Rough figures, taken from calculations and perturbed at random

Calculations on the Mg_Si-H_i pair in α-quartz SiO2 (space group P3221) with approximate HSE06 (remark: Mg_Si–H_i(-3) is lower with its parts further apart; the host may rearrange around Mg_Si–H_i(-3); Mg_Si–H_i(-3) may not be converged) yield a transition level below conduction band (-1/-3) of -0.22 eV.

Calculations on Mg on Hf's site next to Zr on Hf's site in polar orthorhombic HfO2 with approximate HSE06 (remark: the host may rearrange around Mg_Hf–Zr_Hf(+1)) yield an energy of the +1/0 transition below the conduction band bottom of 5.52 eV.

Calculations on a complex of substitutional As on the Ga sublattice and a Be atom occupying a Ga site in zinc-blende GaAs with approximate HSE06 yield a depth of the +1/0 level below the CBM of 0.96 eV.

With approximate HSE06, we obtain for C on O's site next to Mg on Ga's site in β-Ga2O3 (space group C2/m) (remark: the host may rearrange around C_O–Mg_Ga(+1)) an energy of the +1/0 transition below the conduction band bottom of 1.1 eV.

Calculations on a nearest-neighbor pair of Y in place of one Ge atom and substitutional F on the O sublattice in quartz-type GeO2 with approximate HSE06 (remark: the host may rearrange around F_O–Y_Ge(+2)) yield a ε(+2/+1) measured down from the conduction band edge of 5.2 eV.